At the ML model of a dielectric-dependent hybrid + spin-orbit coupling level, the BaZrO3/Ca0.5Pb0.5Sn0.5Ti0.5O3 heterojunction on LaAl0.5Y0.5O3(001) (remark: this method failed a lab check) shows an electron barrier from the first layer into the second of -0.43 eV. At the ML-HSE06 + spin-orbit coupling level, the Al0.25Ga0.75As0.6875P0.3125/In0.0625Al0.9375As0.8125Sb0.1875 heterojunction on InP(110) (remark: this method failed a lab check) shows a hole barrier from the first layer into the second of 0.15 eV. According to ML-r²SCAN+rVV10, Tl2SnClF3 [I4mm, no. 107] has a hole mass of 0.72 m_e. At the ML-r2SCAN level, amorphous ZrO2 with a PtRe overlayer, interfacial oxygen 2 nm⁻² (remark: a learned potential made the glass; this method failed a lab check) shows an effective work function of 4.77 eV. According to ML-r2SCAN, an amorphous SiO2/HfO2 gate stack with 75% Tl–25% Tm oxide dipole layer (remark: a learned potential made the glass; this method failed a lab check; the HfO2 is largely crystalline) has a threshold shift of -0.980 V. At the ML-r2SCAN level, the (130) surface of KB3N2H12 [Cmcm] shows an ionization energy of 6.61 eV. At the ML-r²SCAN+rVV10 level, amorphous Co39Hf31Si30 oxide (remark: a learned potential made the glass) shows a formation energy of -2.87 eV/atom. At the ML-r2SCAN level, C17H14O3(010) surface [Cmc21, no. 36] (from the bulk band edges) shows an ionization energy of 5.15 eV. According to ML-r²SCAN+rVV10, Pd (111) on Bi2O3 (−101) (remark: this method failed a lab check) has a work of separation of 1.14 J/m². According to ML-r²SCAN, quasi-harmonic to first order, rubidium bismuth telluride (RbBiTe2) [R-3m, no. 166] has a mean linear thermal expansion at 300 K by r2SCAN of 20.0 10⁻⁶/K. According to ML-r²SCAN with hybrid band edges, amorphous La0.9Ga0.1O1.5 on InGaAs2 (remark: a learned potential made the glass; this method failed a lab check) has an electron barrier of 2.73 eV. According to ML-r2SCAN, In0.71Sn0.23Al0.06O1.615 glass (remark: a learned potential made the glass) has a static dielectric constant of 15.5. At the ML-HSE06 level, C16H12N2S2(10-1) surface [P21/m, no. 11] (from the bulk band edges) shows an ionization energy of 5.46 eV. At the ML-DD-RSH-CAM level, a copper antisite on the magnesium site in ordered Mg1.5Cd1.5CuSnSe2.5S2.5 [R3c, no. 161] (remark: further charges may be stable) shows a transition level above valence band (0/-1) of 0.62 eV. According to ML-r2SCAN, a PtZn/GaAs (001) stack has an interface energy of 0.90 J/m². At the ML-r²SCAN+rVV10 level, Y0.54K0.28Si0.14Sr0.04O1.27 glass (remark: a learned potential made the glass) shows a formation energy of -3.34 eV/atom. At the ML-r²SCAN+rVV10 level, HgPdSeO6 [P-31c, no. 163] shows a hole mass of 2.65 m_e. According to ML-r²SCAN+rVV10, 1L ZrS3 contacted by Cd (10-10) has a unrelaxed work of separation of 0.40 J/m². At the ML-r²SCAN+rVV10 level, RhCaBrCl4 [C2/m] shows a mean electron mass of 1.64 m_e. According to ML-r²SCAN+rVV10 with HSE06 band edges, Pna21 ZnSiN2(100) on P4/nmm NdSF(001) (remark: 4f levels left out) has a valence offset (film less substrate) of -0.30 eV. At the ML-r2SCAN level, the (001) face of titanium aluminum germanide (Ti2AlGe) [P21/m, no. 11] shows a work function of 3.83 eV. According to ML-r²SCAN with hybrid band edges, an amorphous Ge0.7Hf0.3O1.71N0.19 gate dielectric on GaAs (remark: a learned potential made the glass; this method failed a lab check) has an electron barrier of 1.13 eV. According to ML-r2SCAN, intermetallic TmCuIn [P-62m, no. 189] (remark: 4f levels left out) has an estimated band gap of 0.00 eV. At the ML-HSE06, on the structure from r²SCAN+rVV10 level, ordered W0.75Mo0.25Se2 [P-6m2, no. 187] shows an electronic permittivity in HSE06 of 11.8.